Approximate values from a learned model (not simulated directly)

ML-r²SCAN run on Br2 C6 Cr1 N3 Ta6 (space group P3m1) finished: ΔHf = -0.70 eV atom⁻¹
ML-r²SCAN run on In1 Mn1 Ni4 (space group F-43m), single In ↔ Mn site swap, charge: 0 finished: energy required to interchange two atoms on nearby lattice sites = 0.21 eV